# A fitted model's guesses for real and hypothetical materials (not simulated directly)

1. HfB2(10-11) on In6As(01-12) (R-3m): ML-r2SCAN+rVV10 (remark: this method failed a lab check) work per unit area to separate the interface into two free surfaces 1.86 J m⁻²
2. copper vanadium sulfide Cu3V4S8 (space group Cm): ML-DFT-r2SCAN formation energy per atom -0.92 eV atom⁻¹
3. Ni4Zr3O10 (space group I4/mmm), Ni and Zr on each other's sites, charge: 0: ML-DFT-r2SCAN E_f (close antisite pair) 1.27 eV
4. a-Zr46B54 (at.%, mass density 1.971 g cm⁻³): ML-DFT-r2SCAN (remark: a learned potential made the glass) ε(0) 16.4